Estimated by a model fitted to DFT

zinc-blende SiGe (F-43m), P on Ge's site next to interstitial Ni, an ordered alloy by estimated HSE06 (remark: shallow levels aren't counted) → (0/1−) acceptor level above the valence band 1.1 eV
bixbyite indium oxide (Ia$\bar{3}$), Be$_{\mathrm{In}}$–In$_{\mathrm{O}}$ center by ML-HSE06 (remark: shallow levels aren't counted) → (4+/2+) transition level below the conduction band 0.97 eV
tetragonal tin monoxide, Mg$_{\mathrm{Sn}}$–Cr$_{\mathrm{i}}$ center by ML-predicted HSE06 → binding energy (energy cost of separating the pair) for neutral defects 2.02 eV
C (Fd-3m), Sb on C's site next to interstitial H by surrogate HSE06 (remark: shallow levels aren't counted) → (1+/0) donor level above the valence band 2.49 eV
HfZrO$_{4}$ (HZO) (Pc), O$_{\mathrm{Zr}}$–Li$_{\mathrm{i}}$ center, ordered alloy by estimated HSE06 → binding energy (energy cost of separating the pair) for O$_{\mathrm{Zr}}^{5-}$ + Li$_{\mathrm{i}}^{1+}$ ⇌ (O$_{\mathrm{Zr}}$–Li$_{\mathrm{i}}$)$^{4-}$ 2.36 eV
α-beryllium oxide, Cl$_{\mathrm{O}}$–S$_{\mathrm{O}}$ center by ML-HSE06 → binding energy (energy cost of separating the pair) for Cl$_{\mathrm{O}}^{1+}$ + S$_{\mathrm{O}}^{0}$ ⇌ (Cl$_{\mathrm{O}}$–S$_{\mathrm{O}}$)$^{1+}$ 0.21 eV
m-hafnium oxide, complex formed by a strontium-on-hafnium substitution and vanadium at an interstitial site by estimated HSE06 (remark: shallow levels aren't counted) → (0/1−) acceptor level above the valence band 3.75 eV
3C-SiC (F-43m), Zn on Si's site next to interstitial O by ML-estimated HSE06 (remark: shallow levels aren't counted) → (0/1−) acceptor level above the valence band 0.77 eV
α-alumina, Be$_{\mathrm{Al}}$–N$_{\mathrm{O}}$ center by surrogate HSE06 → binding energy (energy cost of separating the pair) for neutral defects 1.26 eV
GaAs (F-43m), Re migration by the vacancy mechanism, zinc-blende, on Ga's site, paired with a vacancy of Ga, charge -4 by ML-estimated r2SCAN → migration barrier 2.11 eV
diamond cubic Si (Fd-3m), Ag on Si's site next to a vacancy of Si by estimated HSE06 (remark: shallow levels aren't counted) → (0/1−) acceptor level below the conduction band 0.73 eV
rutile tin dioxide (P4$_{2}$/mnm), Hf$_{\mathrm{Sn}}$–S$_{\mathrm{O}}$ center by ML-estimated HSE06 → binding energy (energy cost of separating the pair) for Hf$_{\mathrm{Sn}}^{0}$ + S$_{\mathrm{O}}^{2+}$ ⇌ (Hf$_{\mathrm{Sn}}$–S$_{\mathrm{O}}$)$^{2+}$ 0.2 eV